Neural-network predictions for known or invented materials.

ML arsenene supported on ZrN (100)
functional: ML-r2SCAN+rVV10 with HSE06 band edges
remark: this method failed a lab check
Ec − EF at the interface: 0.31 eV

Fe–Co–Pb metallic glass (66 at.% Fe, 21 at.% Co and 13 at.% Pb)
functional: ML-r2SCAN
remark: a learned potential made the glass; the modulus is about 15% above a fully relaxed glass's
Young modulus: 104 GPa

SiO2 (100) [P41212]/TiO2 (100) [P42/mnm] interface
functional: ML-r2SCAN+rVV10 with HSE06 band edges
hole barrier from SiO2 into TiO2: -1.01 eV

Y2MgCoO6 (space group No. 14)
functional: ML-r2SCAN
effective mass of holes: 5.1 mₑ

Ni12Bi3As2 (space group P2/m), (10-1) surface
functional: ML-RPBE
H adsorption energy (RPBE): -0.38 eV

ML Sb2Te3 supported on NiTe2
functional: ML-r2SCAN+rVV10
unrelaxed W_sep: 0.31 J/m2

HfTiO2S2 (space group No. 4)
functional: ML-r2SCAN+rVV10
effective mass of holes: 1.00 mₑ

amorphous As12Te76Se12
functional: ML-r2SCAN+D3
remark: a learned potential made the glass
predicted electronic gap not counting tail states: 0.93 eV

SrH4S3 (space group No. 44)
functional: ML-HSE06
predicted band gap: 4.51 eV

PbS3O9 (space group C2)
functional: ML-GW (G0W0 from r2SCAN)
predicted band gap: 6.83 eV

BiSc0.5Al0.5O3/NaTaO3 on La0.5Y0.5ScO3(001)
functional: an ML model of a dielectric-dependent hybrid with spin–orbit coupling
remark: this method failed a lab check
hole barrier from BiAl0.5Sc0.5O3 into NaTaO3: 0.63 eV

CeTiCo (space group No. 74)
functional: ML-r2SCAN
E_form: -0.04 eV per atom

Cs2HfO4Br2 (space group No. 12)
functional: ML-r2SCAN+rVV10
predicted band gap: 3.41 eV

amorphous Hf0.7In0.3O1.85/ML WS2 gate stack
functional: ML-r2SCAN with hybrid band edges
remark: a learned potential made the glass; this method failed a lab check
electron tunneling barrier: 0.79 eV

Fe5Ni6Si (space group No. 47)
functional: ML-r2SCAN
shear modulus μ: 85 GPa

SrBi2O4 (100) [C2/m]/SiO2 (10-10) [P3221] interface
functional: ML-r2SCAN+rVV10 with HSE06 band edges
hole barrier from SrBi2O4 into SiO2: 2.08 eV

Ca6YU8 (space group No. 225)
functional: ML-r2SCAN+rVV10
E_form: 0.18 eV per atom

calcium digermanide (space group No. 63), (0 2 1) surface
functional: ML-r2SCAN
hydrogen adsorption energy calculated with the r²SCAN functional: -0.18 eV

SrAcGaTiS6 (space group No. 11), (3 0 -1) surface
functional: ML-r2SCAN
surface energy: 0.48 J/m2

Be (0001) [P63/mmc]/Rb2O (110) [Fm-3m] stack, fit 3
functional: ML-r2SCAN+rVV10 with HSE06 band edges
remark: this method failed a lab check
Ec − EF at the interface: 1.40 eV

TiMn4Cu (space group No. 216)
functional: ML-r2SCAN
bare plasma frequency ωpl: 2.33 eV

FeBr2F (space group No. 52)
functional: ML-r2SCAN+rVV10
CBM effective mass: 10.5 mₑ

Ni2BiNbO6 (space group No. 14), (0 1 0) surface, from the bulk band edges
functional: ML-r2SCAN
valence band maximum below the vacuum level: 6.17 eV

CsRbIn16As14Se4 (space group No. 2), (1 -1 1) surface
functional: ML-r2SCAN
valence band maximum below the vacuum level: 4.77 eV